## lithium copper zinc oxide (Li$_2$CuZn$_2$O$_4$) in C2/m, no. 12
ML-r²SCAN results
hole effective mass: 3.14 m_0

## Cr24H24Cl10O2Pd in P-1
ML-r²SCAN+rVV10 results
hole effective mass: 15.2 m_0

## C14H16CuN8O10 in P-1
ML-r²SCAN+rVV10 results
hole effective mass: 21.6 m_0

## TbSc$_3$(BO$_3$)$_4$ in R32, no. 155
ML-r²SCAN results
hole effective mass: 3.06 m_0

## strontium cadmium fluoride (SrCdF$_4$) in Cmc2$_1$, no. 36
ML-r²SCAN+U results
hole effective mass: 4.7 m_0

## SnGeTeS in Pmn21
ML-r²SCAN, averaged at 300 K, over all directions results
average hole effective mass: 0.313 m_0

## okayamalite (Ca$_2$SiB$_2$O$_7$)
ML-r²SCAN results
hole effective mass: 6.4 m_0

## Ga$_2$OF$_4$ in P$\bar{1}$, no. 2
ML-r²SCAN results
hole effective mass: 6.9 m_0

## BiNbO4 in P3
ML-r²SCAN results
hole effective mass: 2.25 m_0

## sodium zinc molybdenum oxide (Na$_3$ZnMo$_2$O$_6$) in P$\bar{1}$, no. 2
ML-r²SCAN results
hole effective mass: 4.6 m_0

## sodium lithium thallium hydride (NaLiTlH$_5$) in C2/c, no. 15
ML-r²SCAN results
hole effective mass: 0.84 m_0

## Mg$_4$TbO(BO$_3$)$_3$ in Cm, no. 8
ML-r²SCAN results
hole effective mass: 3.8 m_0

## Ni7Zn3O10 in Pmmn
an ML model of a calculation of effective masses (r²SCAN on HSE06's structure, without spin-orbit coupling) results
average hole effective mass: 1.65 m_0

## CsCrGe$_3$P$_2$Se$_{10}$S in C222, no. 21
ML-r²SCAN+rVV10 results
hole effective mass: 3.3 m_0

## Ba$_4$P$_6$N$_{12}$S in I$\bar{4}$3m, no. 217
ML-r²SCAN+rVV10 results
hole effective mass: 2.22 m_0

## Na$_2$Ba$_2$Te$_2$O$_9$ in Cmcm, no. 63
ML-HSE06 with spin-orbit coupling where it matters, averaged at 300 K results
average effective mass of holes with the HSE06 hybrid functional: 3.3 m_0